compound	method	remark	result
Al0.25Ga0.75As0.25P0.75/InxGa1−xP (x = 0.0625) heterojunction, coherently strained to (001)-oriented Al0.9375Ga0.0625P	ML-HSE06 + SOC	this method failed a lab check	Ev(Al0.25Ga0.75As0.25P0.75) - Ev(In0.0625Ga0.9375P) 0.02 eV
Ca2GeO4(010) on top of HfSiO4(100), lattice match 2	ML-r2SCAN+rVV10 with HSE06 band edges	-	Ev(Ca2GeO4) - Ev(HfSiO4) 0.48 eV